Values estimated by a neural network (not simulated directly):

amorphous Si73Sc16Ti6Ta5 oxynitride with 27% N; ML-HSE (remark: a learned potential made the glass); predicted E_gap (incl. tail states): 3.66 eV
amorphous Ga5As27Sb10Se58; ML-r²SCAN+D3 (remark: a learned potential made the glass); predicted band gap (tail states excluded): 1.53 eV
amorphous 39.4Al2O3·48.5SiO2·12.1Sc2O3; ML-r²SCAN (remark: a learned potential made the glass); predicted E_gap (incl. tail states): 4.31 eV
amorphous Ga26Te37S37; ML-r²SCAN+D3 (remark: a learned potential made the glass); predicted band gap (tail states excluded): 1.15 eV
amorphous La78Si19Y3 oxide; ML-HSE (remark: a learned potential made the glass); predicted E_gap (incl. tail states): 5.08 eV
amorphous 44.6SiO2·41.1SrO·14.3Al2O3; ML-HSE (remark: a learned potential made the glass); predicted E_gap (incl. tail states): 5.30 eV
amorphous Al0.56Ge0.44O1.498N0.148; ML-r²SCAN (remark: a learned potential made the glass); predicted E_gap (incl. tail states): 3.24 eV
amorphous Ge6Si11As21Te62; ML-r²SCAN+D3 (remark: a learned potential made the glass); predicted band gap (tail states excluded): 1.08 eV
amorphous 48.8Ga2O3·45MgO·6.2Al2O3; ML-HSE (remark: a learned potential made the glass); predicted E_gap (incl. tail states): 4.24 eV
amorphous Ge14Sb6Te71Se9; ML-HSE (remark: a learned potential made the glass); predicted band gap (tail states excluded): 1.29 eV
amorphous Ge13Si15Se72; ML-HSE (remark: a learned potential made the glass); predicted band gap (tail states excluded): 2.53 eV
amorphous 33.9Al2O3·24.8Ta2O5·24.8Sc2O3·16.5SiO2; ML-r²SCAN (remark: a learned potential made the glass); predicted E_gap (incl. tail states): 3.96 eV
amorphous 28.1Sc2O3·56.1GeO2·15.8Y2O3; ML-r²SCAN (remark: a learned potential made the glass); predicted E_gap (incl. tail states): 3.97 eV
amorphous 79.5SiO2·16.9Y2O3·3.6Ta2O5; ML-r²SCAN (remark: a learned potential made the glass); predicted E_gap (incl. tail states): 4.44 eV
amorphous Sn47Si27Mg26 oxide; ML-r²SCAN (remark: a learned potential made the glass); predicted E_gap (incl. tail states): 3.10 eV
amorphous Sb15Te18Se67; ML-HSE (remark: a learned potential made the glass); predicted band gap (tail states excluded): 1.42 eV
amorphous Ge17Si13Te22Se48; ML-HSE (remark: a learned potential made the glass); predicted band gap (tail states excluded): 1.93 eV
amorphous La0.59Si0.41O1.097N0.406; ML-HSE (remark: a learned potential made the glass); predicted E_gap (incl. tail states): 4.09 eV
amorphous Ga8As14Se7S71; ML-HSE (remark: a learned potential made the glass); predicted band gap (tail states excluded): 2.39 eV
amorphous Si24Sb12Te64; ML-r²SCAN+D3 (remark: a learned potential made the glass); predicted band gap (tail states excluded): 1.29 eV
amorphous Si0.65Y0.35O0.912N0.608; ML-HSE (remark: a learned potential made the glass); predicted E_gap (incl. tail states): 4.40 eV
amorphous Al0.55Si0.37La0.08O0.842N0.562; ML-r²SCAN (remark: a learned potential made the glass); predicted E_gap (incl. tail states): 3.12 eV
amorphous 49.7SiO2·37.3SrO·13Sc2O3; ML-r²SCAN (remark: a learned potential made the glass); predicted E_gap (incl. tail states): 4.37 eV
amorphous Ge6Si39Se55; ML-r²SCAN+D3 (remark: a learned potential made the glass); predicted band gap (tail states excluded): 2.01 eV